Predictions of a model fitted to DFT for possibly hypothetical materials (not first-principles results):

SrVO3 deposited on GaN (10-10) / ML-r2SCAN with HSE06 band edges (remark: this method failed a lab check) / electron Schottky barrier 1.06 eV
Be5Au deposited on AlGaAs2 (001) / ML-r2SCAN with HSE06 band edges (remark: this method failed a lab check) / electron Schottky barrier 0.94 eV
WRh3 on GaAs(001) / ML-r2SCAN with HSE06 band edges (remark: this method failed a lab check) / electron Schottky barrier 0.68 eV
Ag3Sb deposited on InGaP2 (001) / ML-r2SCAN with HSE06 band edges (remark: this method failed a lab check) / electron Schottky barrier 1.03 eV
NiP deposited on CdS (10-10) / ML-r2SCAN with HSE06 band edges (remark: this method failed a lab check) / electron Schottky barrier 0.43 eV
CaSi deposited on 3C-SiC (110) / ML-r2SCAN with HSE06 band edges (remark: this method failed a lab check) / electron Schottky barrier 0.54 eV
ZrAl3 deposited on InGaP2 (001) / ML-r2SCAN with HSE06 band edges (remark: this method failed a lab check) / electron Schottky barrier 0.67 eV
Fe3Pt deposited on 6H-SiC (0001) / ML-r2SCAN with HSE06 band edges (remark: this method failed a lab check) / electron Schottky barrier 1.29 eV
Ni3Sn4 deposited on Si (110), with Pt segregation / ML-r2SCAN with HSE06 band edges (remark: this method failed a lab check) / electron Schottky barrier 0.66 eV
Ni3B deposited on F-terminated diamond (110) / ML-r2SCAN with HSE06 band edges (remark: this method failed a lab check) / electron Schottky barrier 0.97 eV
Sr5Si3 deposited on AlGaN2 (10-10) / ML-r2SCAN with HSE06 band edges (remark: this method failed a lab check) / electron Schottky barrier 1.85 eV
CoAl deposited on 3C-SiC (110) / ML-r2SCAN with HSE06 band edges (remark: this method failed a lab check) / electron Schottky barrier 0.55 eV
Eu deposited on diamond (001) / ML-r2SCAN with HSE06 band edges (remark: this method failed a lab check) / electron Schottky barrier 4.22 eV
VPd2 deposited on ZnTe (001) / ML-r2SCAN with HSE06 band edges (remark: this method failed a lab check) / electron Schottky barrier 1.35 eV
Nb3Ga deposited on In2AsP (110) / ML-r2SCAN with HSE06 band edges (remark: this method failed a lab check) / electron Schottky barrier -0.08 eV
Ti3Pt5 deposited on GaN (000-1) / ML-r2SCAN with HSE06 band edges (remark: this method failed a lab check) / electron Schottky barrier 1.12 eV
Nb2AlC deposited on β-Ga2O3 (001) / ML-r2SCAN with HSE06 band edges (remark: this method failed a lab check) / electron Schottky barrier -0.02 eV
LaPb3 deposited on InAs (001) / ML-r2SCAN with HSE06 band edges (remark: this method failed a lab check) / electron Schottky barrier -0.73 eV
Nb3Au2 deposited on GaAs (001) / ML-r2SCAN with HSE06 band edges (remark: this method failed a lab check) / electron Schottky barrier 0.62 eV
NbAu2 deposited on c-BN (001) / ML-r2SCAN with HSE06 band edges (remark: this method failed a lab check) / electron Schottky barrier 3.06 eV
VSi2 deposited on ZnO (0001) / ML-r2SCAN with HSE06 band edges (remark: this method failed a lab check) / electron Schottky barrier -0.68 eV
TaS2 deposited on diamond (110) / ML-r2SCAN with HSE06 band edges (remark: this method failed a lab check) / electron Schottky barrier 3.64 eV
ZrB12 on In2AsP(001) / ML-r2SCAN with HSE06 band edges (remark: this method failed a lab check) / electron Schottky barrier -0.17 eV
Rh3Se8 on AlAs(001) / ML-r2SCAN with HSE06 band edges (remark: this method failed a lab check) / electron Schottky barrier 0.95 eV